Surrogate-model predictions for materials that may not exist (not simulated directly)

Crystal & Method & Remark & Schottky barrier height for electrons [eV] \\
\hline
Sr$_5$Si$_3$ in contact with boron arsenide (110) & ML-r²SCAN with HSE06 band edges & this method failed a lab check & 1.5 \\
VRh in contact with silicon(111) & ML-r²SCAN with HSE06 band edges & this method failed a lab check & 0.5 \\
RhGa in contact with zinc sulfide (110) & ML-r²SCAN with HSE06 band edges & this method failed a lab check & 1.5 \\
PtTe in contact with indium phosphide (001) & ML-r²SCAN with HSE06 band edges & this method failed a lab check & 0.5 \\
Pt2Ge on c-BN(001) & ML-r²SCAN with HSE06 band edges & this method failed a lab check & 3.3 \\
Pd$_2$B in contact with diamond(111) & ML-r²SCAN with HSE06 band edges & this method failed a lab check & 4.3 \\
scandium dihydride in contact with c-BN(110) & ML-r²SCAN with HSE06 band edges & this method failed a lab check & 3.0 \\
YAu in contact with aluminum nitride (000-1) & ML-r²SCAN with HSE06 band edges & this method failed a lab check & 2.1 \\
scandium diboride in contact with α-Ga$_2$O$_3$(0001) & ML-r²SCAN with HSE06 band edges & this method failed a lab check & 0.0 \\
YPt$_3$ in contact with AlGaAs$_2$(001) & ML-r²SCAN with HSE06 band edges & this method failed a lab check & 0.9 \\
Nb$_2$Se in contact with InGaAs$_2$(110) & ML-r²SCAN with HSE06 band edges & this method failed a lab check & 0.0 \\
TiRe on AlGaN2(10-10) & ML-r²SCAN with HSE06 band edges & this method failed a lab check & 1.5 \\
Hf on H-terminated diamond(001) & ML-r²SCAN with HSE06 band edges & this method failed a lab check & 4.6 \\
ZrCr$_2$ in contact with AlGaSb$_2$(001) & ML-r²SCAN with HSE06 band edges & this method failed a lab check & 0.5 \\
WRh3 on AlGaN2(000-1) & ML-r²SCAN with HSE06 band edges & this method failed a lab check & 2.2 \\
IrGa in contact with germanium(110) & ML-r²SCAN with HSE06 band edges & this method failed a lab check & 0.6 \\
Ni3B on ZnO(000-1) & ML-r²SCAN with HSE06 band edges & this method failed a lab check & -0.2 \\
NbIr on Si(001) & ML-r²SCAN with HSE06 band edges & this method failed a lab check & 0.5 \\
Ta2C on Si(110), with segregated Mg & ML-r²SCAN with HSE06 band edges & this method failed a lab check & 0.3 \\
MgCu2 on H-terminated diamond(001) & ML-r²SCAN with HSE06 band edges & this method failed a lab check & 4.4 \\
LaPd$_5$ in contact with silicon(001), with segregated Hf & ML-r²SCAN with HSE06 band edges & this method failed a lab check & 0.5 \\
CaMg$_2$ in contact with 3C-SiC(110) & ML-r²SCAN with HSE06 band edges & this method failed a lab check & 0.7 \\
TaV$_2$ in contact with indium arsenide (001) & ML-r²SCAN with HSE06 band edges & this method failed a lab check & -0.3 \\
TiZn$_3$ in contact with AlGaSb$_2$(001) & ML-r²SCAN with HSE06 band edges & this method failed a lab check & 0.5 \\